tetragonal BaGe2P2 [P42mc], Cu_{P}, under the most favorable growth conditions for the defect
functional: ML-r2SCAN with HSE06 band edges
remark: further charges may be stable
defect formation enthalpy with the Fermi energy at midgap: 1.55 eV

SiS2 [I-42d], Al on Si's site
functional: an ML model of the study of a defect (r2SCAN, against HSE06's band edges, with one trapped carrier's self-interaction removed)
remark: further charges may be stable
ΔE_f of the defect at midgap under optimal growth conditions for its formation: -0.01 eV